Fm-3m SrF2(110) on Pn-3m Cu2O(110), fit 2 by ML-r2SCAN+rVV10 → potential step due to the interface dipole -1.49 eV
Li4Tl3TcO5 in P-1 by ML-r2SCAN meta-GGA → density-of-states mass of conduction electrons 1.33 m0
tetragonal ReAcRb2N4 in I-4 by ML-r2SCAN meta-GGA → splitting of the top two valence bands 0.024 eV
monoclinic ZrCu2TeSe2 in C2/m by ML-r2SCAN meta-GGA → r2SCAN Eg w/o SOC 0.27 eV
tetragonal PdNiTi2 in P4/mmm by ML-r2SCAN meta-GGA → mean-field ordering temperature 331 K
monoclinic Pb2ZnP2O8 in C2/m by ML-r2SCAN meta-GGA → longitudinal acoustic velocity 3.99 km/s
rhombohedral rubidium hexafluoroantimonate in R-3 by ML-r2SCAN meta-GGA → F_vib including zero-point energy at 50 K 50.0 meV atom⁻¹
rhombohedral Ba7ZrB6O18 in R-3 by ML-r2SCAN shifted to the HSE06 gap → νd 51.3
tetragonal Ni7Ta3Te2 in P-4m2, (112) facet by ML-r2SCAN meta-GGA → directionally averaged tensile surface stress 1.19 N/m
tetragonal Ti4Ba2Sb3C2 in I4/mmm by ML-r2SCAN+rVV10 → elastic stiffness constant C33 87 GPa
hexagonal VNb3Mg8La4 in P6_3/mmc by ML-r2SCAN meta-GGA → magnetic moment 0.001 μB per atom
tetragonal Cu5Ni5Y5Li3 in I-4m2 by ML-r2SCAN meta-GGA → saturation magnetization 0.019 T